Formula & Space group & Theory & Shear modulus G [GPa] \\
\hline
orthorhombic Y$_2$ZnMo$_9$O$_{16}$ & I222 & ML-r2SCAN+U & 54 \\
rhombohedral magnesium phosphide & R$\bar{3}$c & ML-r²SCAN & 34.3 \\
tetragonal Y$_5$CuAl$_4$ & P4/mmm & ML-r²SCAN & 37.0 \\
MgBeGeSe4 & Imma & ML-r²SCAN & 30.5 \\
hexagonal Sr$_3$Ga$_4$Ge$_2$ & P$\bar{6}$2m & ML-r²SCAN & 27.4 \\
GeTb4Ga3 & P312 & ML-r2SCAN+rVV10 & 45.2 \\
rhombohedral MgCr$_4$S$_8$ & R$\bar{3}$m & ML-r²SCAN & 34.0 \\
tetragonal Cs$_2$PdO & I4/mmm & ML-r²SCAN & 7.8 \\
monoclinic Sb$_4$GeSeS$_2$ & P2/m & ML-r²SCAN & 19.6 \\
triclinic Sc$_3$Zr$_5$Si$_3$P$_5$Se$_{32}$Cl$_2$ & P1 & ML-r2SCAN+rVV10 & 10.8 \\
orthorhombic Fe$_3$BaO$_4$ & Pnma & ML-r²SCAN & 30.9 \\
hexagonal LaIrHg & P6$_3$/mmc & ML-r2SCAN+rVV10 & 23.7 \\